ML estimates for possibly hypothetical materials (not first-principles results).

Sc2WO6 (P2/c), interstitial F by an ML model of the study of a defect (r2SCAN, against HSE06's band edges) (remark: further charges may be stable) => formation energy of the defect with the Fermi level at mid-gap, under growth conditions that favour it 2.5 eV
glassy S₀.₅₈As₀.₂₅Se₀.₁Si₀.₀₇ by an ML model of a learned potential => ρ 2.7 g/cm3
glassy Ca₀.₅₂Si₀.₃₃Mg₀.₁₅Ox by ML-r2SCAN (remark: a learned potential made the glass) => static dielectric constant 10
PtNbS2 (P63/mmc) by ML-r2SCAN => plasma frequency 3.5 eV